Surrogate-model predictions for materials that may not exist:

ordered Li0.5Na1.5O (Ibam); ML-r2SCAN (remark: without LO-TO splitting); highest zone-center phonon frequency: 522 cm-1